Neural-network predictions for possibly hypothetical materials

We ran ML-r²SCAN+rVV10 with HSE06 band edges on Si2CN4 (100) [Aea2] grown on Gd2Ti2O7 (100) [Fd-3m] (remark: 4f levels left out) and found that its valence offset (film less substrate) is 1.17 eV. When MgF2 (101) [P42/mnm] grown on Ca3WO6 (010) [P21/c] is calculated with ML-r²SCAN+rVV10 with HSE06 band edges, the valence offset (film less substrate) is -2.39 eV. When LiF (100) [Fm-3m] grown on Ta3N5 (001) [Cmcm] is calculated with ML-r²SCAN+rVV10 with HSE06 band edges, the valence offset (film less substrate) is -4.99 eV. When Pbcn CaNb2O6(010) on Immm Rb2PtS2(001) is calculated with ML-r²SCAN+rVV10 with HSE06 band edges, the valence offset (film less substrate) is -4.46 eV. We ran ML-r²SCAN+rVV10 with HSE06 band edges on Fm-3m LiCl(100) on I4/mmm Sr4P2O(001) and found that its valence offset (film less substrate) is -3.67 eV. We ran ML-r²SCAN+rVV10 with HSE06 band edges on Ta2O5 (100) [C2/c] grown on Bi2S3 (100) [Pnma] and found that its valence offset (film less substrate) is -2.13 eV. We ran ML-r²SCAN+rVV10 with HSE06 band edges on CuI (11-20) [P63mc] grown on CrSi2 (10-10) [P6222], coincidence cell 2 and found that its valence offset (film less substrate) is -0.52 eV. We ran ML-r²SCAN+rVV10 with HSE06 band edges on C (100) [Fd-3m] grown on InP (110) [F-43m] and found that its valence offset (film less substrate) is 0.09 eV. When Bi2O2Se (112) [I4/mmm] grown on LiAlGe (110) [F-43m] is calculated with ML-r²SCAN+rVV10 with HSE06 band edges, the valence offset (film less substrate) is -1.70 eV. When InSe (0001) [P63/mmc] grown on Cd3SbN (100) [Pm-3m] is calculated with ML-r²SCAN+rVV10 with HSE06 band edges, the valence offset (film less substrate) is -1.23 eV. When Ce2N2Se (01-11) [P-3m1] grown on LaAsTe (100) [Pnma], coincidence cell 2 is calculated with ML-r²SCAN+rVV10 with HSE06 band edges, the valence offset (film less substrate) is -1.23 eV. We ran ML-r²SCAN+rVV10 with HSE06 band edges on RbAu (110) [Pm-3m] grown on BaTe (100) [Fm-3m] and found that its valence offset (film less substrate) is 0.92 eV. When NaYS2 (0001) [R-3m] grown on CaBr2 (010) [Pnnm] is calculated with ML-r²SCAN+rVV10 with HSE06 band edges, the valence offset (film less substrate) is 3.22 eV. We ran ML-r²SCAN+rVV10 with HSE06 band edges on BaBiO3 (10-1) [C2/m] grown on MoTe2 (0001) [P63/mmc] and found that its valence offset (film less substrate) is 0.14 eV. We ran ML-r²SCAN+rVV10 with HSE06 band edges on NbRuSb (110) [F-43m] grown on RuSe2 (100) [Pa-3] and found that its valence offset (film less substrate) is 0.89 eV. When BiOI (001) [P4/nmm] grown on NbBO4 (110) [I41/amd] is calculated with ML-r²SCAN+rVV10 with HSE06 band edges, the valence offset (film less substrate) is 2.29 eV.